Predictions of a model fitted to DFT for possibly hypothetical materials

With ML-DFT-r2SCAN, we obtain for the Ac-Fe-Co compound Ac<sub>2</sub>Fe<sub>3</sub>Co (space group No. 53) a −ε′/ε″ (633 nm) of 0.05.